Estimated by a model fitted to DFT

Calculations on a film of hexagonal LaZn5(11-21) on cubic Mo3Ga(110) with ML-r2SCAN+rVV10 yield a work of separation of 3.49 J/m².
Calculations on a film of hexagonal Hf2S(0001) on hexagonal AlN(11-20) with ML-r2SCAN+rVV10 (remark: this method failed a lab check: work of separation) yield a work of separation of 2.76 J/m².
Calculations on I4/mmm WSi2(001) on I4/mcm W2B(101) with ML-r2SCAN+rVV10 yield a work of separation of 4.7 J/m².
Calculations on a film of tetragonal NbTe4(100) on cubic TiN(100) with ML-r2SCAN+rVV10 yield a work of separation of 0.88 J/m².